Estimated by a model fitted to DFT

crystal & theory & separation work [J/m^2] \\
\hline
Zr5Te4 (100) (I4/m)/YbIn (100) (Pm-3m) & ML-estimated r2SCAN+rVV10 & 1.33 \\
SeO2 (100) (P4_2/mbc)/Ca3BN3 (110) (P4/mmm) & ML-estimated r2SCAN+rVV10 & 0.98 \\
BaNb4O6 (001) (P4/mmm)/Ti2C (100) (Fd-3m) & ML-estimated r2SCAN+rVV10 & 3.62 \\